Estimates, from a fitted model

# ML-estimated work function [electronvolts]; ML-estimated shear modulus G [GPa]; ML-estimated thermal conductivity λ [W m⁻¹ K⁻¹]; ML-estimated polycrystalline Young's modulus [GPa]
KAs2Os2 = 1.32 29.9 9.4 76
rubidium arsenate = 3.65 13.0 1.26 33.5
Nd4Te2O11 = 4.97 56 2.63 147
zinc metaborate = 5.19 99 13.6 257
PtTl3Br5 (Pbca, no. 61) = 5.06 7.6 0.375 19.8
Cd0.75Hg0.25Se1.33 = 5.24 14.8 0.78 40.3
MgTa2ZnO7 = 5.01 61 2.18 166
As3Cr3O14Te = 6.11 51 3.65 127
In6H11O2PSe4 = 4.40 9.4 1.05 24.0
La0.42Ca0.58B6 = 2.74 146 35.3 335
Fe0.8Y0.2Sn = 4.41 49.4 5.9 129
YbMn3 = 3.45 48.2 4.72 119
Os0.9V0.1 = 5.16 233 45.2 568
Ho6Br13 = 3.64 11.4 1.21 30.0
CeB2 = 2.19 112 31.8 264
La1.5Y0.5O3 = 3.64 49.1 3.79 133
Sr3PCl3 = 3.45 23.0 2.10 57
MnTiAs = 3.88 70 5.8 180
YKTe2 = 4.31 18.6 2.20 45.9
Cs2SeI6 (Fm-3m, no. 225) = 5.07 5.7 0.422 14.8
Ce0.04Pr0.96B5.87 = 2.82 110 67 264
MgCd4O5 = 4.84 56 5.2 146
Hf0.1Pt0.9Se1.71S0.29 = 5.36 28.2 2.57 70
SnGaTe = 4.64 17.4 6.3 44.1
Zn1.22Sn0.78N2 = 4.53 74 22.9 186
RbFe2S2 = 1.74 22.2 1.73 57
CeAs6 = 4.19 32.2 2.41 81
Na5AlSi2 = 2.88 14.4 1.44 34.9
EuGeS2 = 3.98 26.5 1.54 65
F = 6.54 3.52 2.33 8.9
Pr1.25In0.75O3 = 4.39 54 3.43 145
Al0.8Sn0.2 = 4.23 25.5 95 69